Machine-learning estimates, not calculations

According to ML-estimated r2SCAN+rVV10, ThNi2(0001) on Mo(110) has a work of separation of 4.6 J/m². According to ML-estimated r2SCAN+rVV10, R-3m AgScO2(0001) on P4/nmm TmOI(001) has a work of separation of 0.6 J/m². At the ML-estimated r2SCAN+rVV10 level, PtCoO2(01-12) on LaPd3(111) shows a work of separation of 2.2 J/m². At the ML-estimated r2SCAN+rVV10 level, FeAs2(101) on Pb2ZrTiO6(110) [perovskite (100)] shows a work of separation of 1.2 J/m². At the ML-estimated r2SCAN+rVV10 level, CaH2(001) on Zn2V2O7(110) shows a work of separation of 1.1 J/m². At the ML-estimated r2SCAN+rVV10 level, MoB(001) on Ir3Ge7(100) shows a work of separation of 2.6 J/m². According to ML-estimated r2SCAN+rVV10, TaSi2(10-10) on MnPt(101) has a work of separation of 3.2 J/m². According to ML-estimated r2SCAN+rVV10, SrAg5(10-10) on NaScO2(10-11) (remark: this method failed a lab check: work of separation) has a work of separation of 1 J/m². At the ML-estimated r2SCAN+rVV10 level, P42/mnm RuO2(110) on I222 Ag2BaSnS4(001) (remark: this method failed a lab check: work of separation) shows a work of separation of 0.9 J/m². According to ML-estimated r2SCAN+rVV10, PtCoO2(0001) on TlInS2(0001) (remark: this method failed a lab check: work of separation) has a work of separation of 1.5 J/m². According to ML-estimated r2SCAN+rVV10, CrO2(110) on Ru(10-11) has a work of separation of 2.4 J/m². At the ML-estimated r2SCAN+rVV10 level, TaAs2(10-1) on MnO2(101) (remark: this method failed a lab check: work of separation) shows a work of separation of 1.7 J/m². At the ML-estimated r2SCAN+rVV10 level, ZnFe2O4(100) on As2O5(100) shows a work of separation of 1.7 J/m². At the ML-estimated r2SCAN+rVV10 level, Ir3Ge7(100) on Y2BiO2(001) shows a work of separation of 2.8 J/m². According to ML-estimated r2SCAN+rVV10, Fm-3m NbN(100) on I4/m Ti4O5(001) has a work of separation of 2 J/m². According to ML-estimated r2SCAN+rVV10, V3B2(201) on SrCN2(01-12) (remark: this method failed a lab check: work of separation) has a work of separation of 1.3 J/m². According to ML-estimated r2SCAN+rVV10, hexagonal NbN(10-12) on CaTi2O4(001) has a work of separation of 2.4 J/m². At the ML-estimated r2SCAN+rVV10 level, LaNi2(111) on Ni3P(110) shows a work of separation of 2.7 J/m². At the ML-estimated r2SCAN+rVV10 level, LaPd3(100) on PdCoO2(01-12) shows a work of separation of 2.7 J/m². According to ML-estimated r2SCAN+rVV10, TiSi2(001) (Cmcm) on Bi(0001) has a work of separation of 0.6 J/m². According to ML-estimated r2SCAN+rVV10, P6/mmm AlB2(10-11) on P63/mmc V2AlC(0001) has a work of separation of 4.7 J/m². At the ML-estimated r2SCAN+rVV10 level, the Ce(001)/Si3N4(0001) (α-silicon nitride structure) interface (remark: this method failed its lab check) shows a work of separation of 3 J/m². According to ML-estimated r2SCAN+rVV10, hexagonal YSi2(10-10) on Ti4O5(100) has a work of separation of 1.9 J/m². According to ML-estimated r2SCAN+rVV10, VTc(100) on RuB2(001) has a work of separation of 5.8 J/m².